Approximate values from a learned model.

Q: What does ML-r2SCAN+rVV10 give for 1L BiOCl supported on VTe2?
A: The unrelaxed interfacial cleavage energy is 0.22 J/m2.

Task: estimate the ML-r2SCAN+rVV10 result for monolayer InSe on Os(0001).
Answer: unrelaxed interfacial cleavage energy 2.15 J/m2

Task: estimate the ML-r2SCAN+rVV10 result for 1L ZrSe2 supported on As (0001).
Answer: unrelaxed interfacial cleavage energy 0.30 J/m2

Q: What does ML-r2SCAN+rVV10 give for 1L SnS2 supported on IrO2 (110)?
A: The unrelaxed interfacial cleavage energy is 0.40 J/m2.

Q: What does ML-r2SCAN+rVV10 give for 1L α-In2Se3 (octahedral In down) supported on 1T-TaSe2?
A: The unrelaxed interfacial cleavage energy is 0.26 J/m2.

Q: What does ML-r2SCAN+rVV10 give for monolayer MoSi2N4 on Ti3C2Cl2?
A: The unrelaxed interfacial cleavage energy is 0.29 J/m2.

Task: estimate the ML-r2SCAN+rVV10 result for monolayer BiOCl on Pt3Sn(111).
Answer: unrelaxed interfacial cleavage energy 0.34 J/m2

Task: estimate the ML-r2SCAN+rVV10 result for 1L h-BN supported on Ta (111).
Answer: unrelaxed interfacial cleavage energy 0.54 J/m2

Task: estimate the ML-r2SCAN+rVV10 result for 1L PtSe2 supported on Ti (11-20).
Answer: unrelaxed interfacial cleavage energy 5.71 J/m2

Task: estimate the ML-r2SCAN+rVV10 result for 1L MoSe2 supported on MoSi2 (110).
Answer: unrelaxed interfacial cleavage energy 0.78 J/m2

Q: What does ML-r2SCAN+rVV10 give for 1L BiOBr supported on graphite?
A: The unrelaxed interfacial cleavage energy is 0.26 J/m2.

Task: estimate the ML-r2SCAN+rVV10 result for 1L MoS2 supported on Mg (10-10).
Answer: unrelaxed interfacial cleavage energy 0.66 J/m2

Q: What does ML-r2SCAN+rVV10 give for 1L BiOI supported on NbS2?
A: The unrelaxed interfacial cleavage energy is 0.25 J/m2.

Q: What does ML-r2SCAN+rVV10 give for 1L MoTe2 supported on Pt (110)?
A: The unrelaxed interfacial cleavage energy is 1.77 J/m2.

Task: estimate the ML-r2SCAN+rVV10 result for 1L ZrNCl supported on CoSi2 (111).
Answer: unrelaxed interfacial cleavage energy 0.27 J/m2

Task: estimate the ML-r2SCAN+rVV10 result for 1L MoS2 supported on Pd (100).
Answer: unrelaxed interfacial cleavage energy 1.66 J/m2

Q: What does ML-r2SCAN+rVV10 give for monolayer ZrSe3 on Pd(100)?
A: The unrelaxed interfacial cleavage energy is 2.00 J/m2.

Q: What does ML-r2SCAN+rVV10 give for 1L GaS supported on Zn (10-10)?
A: The unrelaxed interfacial cleavage energy is 0.31 J/m2.

Task: estimate the ML-r2SCAN+rVV10 result for 1L WSe2 supported on VN (100).
Answer: unrelaxed interfacial cleavage energy 0.53 J/m2

Task: estimate the ML-r2SCAN+rVV10 result for 1L MoSSe (Se side down) supported on Ni (111).
Answer: unrelaxed interfacial cleavage energy 1.20 J/m2

Q: What does ML-r2SCAN+rVV10 give for 1L GaS supported on Ta (110)?
A: The unrelaxed interfacial cleavage energy is 4.96 J/m2.

Q: What does ML-r2SCAN+rVV10 give for 1L PtS2 supported on NbC (100)?
A: The unrelaxed interfacial cleavage energy is 1.12 J/m2.

Q: What does ML-r2SCAN+rVV10 give for 1L HfS2 supported on ZrN (100)?
A: The unrelaxed interfacial cleavage energy is 1.74 J/m2.

Q: What does ML-r2SCAN+rVV10 give for 1L WSSe (Se side down) supported on Co (10-10)?
A: The unrelaxed interfacial cleavage energy is 0.93 J/m2.

Task: estimate the ML-r2SCAN+rVV10 result for 1L WSi2N4 supported on W (100).
Answer: unrelaxed interfacial cleavage energy 1.07 J/m2

Task: estimate the ML-r2SCAN+rVV10 result for 1L MoSSe (Se side down) supported on Nb2CS2.
Answer: unrelaxed interfacial cleavage energy 0.36 J/m2

Task: estimate the ML-r2SCAN+rVV10 result for 1L MoSi2N4 supported on TaC (100).
Answer: unrelaxed interfacial cleavage energy 0.48 J/m2

Task: estimate the ML-r2SCAN+rVV10 result for 1L MoTe2 supported on TaS2.
Answer: unrelaxed interfacial cleavage energy 0.36 J/m2

Q: What does ML-r2SCAN+rVV10 give for monolayer WSSe (S side down) on Zn(0001)?
A: The unrelaxed interfacial cleavage energy is 0.45 J/m2.

Task: estimate the ML-r2SCAN+rVV10 result for 1L SnO supported on Cu (100).
Answer: unrelaxed interfacial cleavage energy 1.24 J/m2

Q: What does ML-r2SCAN+rVV10 give for 1L WS2 supported on graphite?
A: The unrelaxed interfacial cleavage energy is 0.34 J/m2.